Surrogate-model predictions

When Se in place of one O atom paired with a H interstitial in monoclinic HfO2 (space group P21/c) is calculated with ML-estimated HSE06 (remark: shallow levels aren't counted), the +7/+5 level, VBM-referenced is 0.56 eV. We ran estimated HSE06 on a complex of Ca at an Al site and substitutional Zn on the Al sublattice in sapphire (Al2O3) and found that its complex binding energy for total charge 0 is 0.58 eV. When the Ag_Si-Be_Si complex in 4H-SiC is calculated with surrogate HSE06, the binding energy, neutral complex from neutral partners is 0.99 eV.